| formula | space group | system | functional | remark | result |
|---|---|---|---|---|---|
| trigonal Si3TeS2 | P3m1 | - | ML-r2SCAN meta-GGA | - | G 26 GPa |
| tetragonal barium monoxide | P4_2/mmc | Ba(i) defect, at the defect's most favorable μ limit | ML-r2SCAN with HSE06 band edges | further charges may be stable | defect formation energy at mid-gap 2.3 eV |
| orthorhombic Be3Fr2S4 | Ibam | - | ML-r2SCANh | - | electronic dielectric constant 4.1 |
| F-43m BeS(110) on P-3m1 AgScSe2(10-12) | - | - | ML-r2SCAN+rVV10 | this method failed a lab check | work of separation 0.5 J m⁻² |